Predictions of a model fitted to DFT:

Ba2Cu2UF12 (P-1); ML-r²SCAN; lattice vibrational free energy at 600 K: -126 meV/atom
Fr2BeF4 (Pnma); ML-r²SCAN; lattice vibrational free energy at 600 K: -149 meV/atom
Ca8Cd2P4SO3 (Cmcm); ML-r²SCAN; lattice vibrational free energy at 600 K: -120 meV/atom
La2PdSeF8 (R-3m); ML-r²SCAN; lattice vibrational free energy at 600 K: -118 meV/atom
Ba2Pa2B2S11 (P1); ML-r²SCAN; lattice vibrational free energy at 600 K: -128 meV/atom
CdSe2O7 (Pm); ML-r²SCAN; lattice vibrational free energy at 600 K: -67 meV/atom
Sr2TeO6 (P63mc); ML-r²SCAN; lattice vibrational free energy at 600 K: -70 meV/atom
AgAlTe2 (silver aluminium telluride) (Pmc21); ML-r²SCAN; lattice vibrational free energy at 600 K: -214 meV/atom
Rb2C2O4 (Pbam); ML-r²SCAN; lattice vibrational free energy at 600 K: -56 meV/atom
CuV2InS4 (I-42m); ML-r²SCAN; lattice vibrational free energy at 600 K: -130 meV/atom
Sc6NiSe2 (P-62m); ML-r²SCAN; lattice vibrational free energy at 600 K: -152 meV/atom
CaHfSc2Sn3S9 (P1); ML-r²SCAN; lattice vibrational free energy at 600 K: -153 meV/atom